Estimates, from a fitted model

Columns: ML-estimated bandgap [eV]; ML-estimated thermal conductivity κ [W/(m K)]; ML-estimated formation enthalpy [eV/atom]; ML-estimated low-frequency dielectric constant; ML-estimated Debye temperature [kelvin]
BAs<sub>0.06</sub>N<sub>0.94</sub>: 4.8 77 -1.23 6.3 1212
Pb<sub>0.92</sub>Cd<sub>0.08</sub>Te: 0.34 1.37 -0.37 353 167
Ba3Sc2Cu2S2O5: 3.0 1.96 -2.70 18.4 348
RbNiO<sub>2</sub>: 1.2 3.45 -1.32 8.9 278
TlAl<sub>5</sub>Te<sub>8</sub>: 1.8 0.84 -0.61 12.8 169
Eu<sub>2</sub>MnGe<sub>2</sub>S<sub>5.97</sub>Te<sub>0.03</sub>O: 2.4 1.33 -1.46 9.9 252
Ag2TeS2 (space group Cmc21): 1.4 0.464 -0.09 16.2 153
Gd<sub>0.97</sub>Lu<sub>0.03</sub>I<sub>3</sub>: 3.3 0.70 -1.58 7.7 120